Estimated by a model fitted to DFT

crystal  system  method  remark  result
monoclinic HfO2  Nb replacing a Hf atom paired with Si in place of one O atom  ML-predicted HSE06  shallow levels aren't counted  distance of the +3/+1 level below the conduction band 3.08 eV
Hf0.5Zr0.5O2 in hafnia's polar orthorhombic form, with Hf and Zr in alternate (001) planes  nearest-neighbour configuration of the Be-on-Zr substitution and the Ga-on-Hf substitution  estimated HSE06  shallow levels aren't counted  -3/-5 level below the conduction band minimum 0.1 eV